Estimated by a model fitted to DFT

crystal; functional; remark; work of interfacial separation [J m⁻²]
Zn(0001) [P6_3/mmc]/TiC(100) [Fm-3m] interface; estimated r²SCAN+rVV10; -; 1.87
PtSi(100) [Pnma]/GaAs(100) [F-43m] interface; estimated r²SCAN+rVV10; this method failed a lab check: work of separation; 1.91
Fm-3m Rb2SnCl6(110) on P21/m ZrS3(001); estimated r²SCAN+rVV10; -; 0.18
CuScO2(11-20) [P6_3/mmc]/RbF(100) [Fm-3m] interface; estimated r²SCAN+rVV10; -; 0.96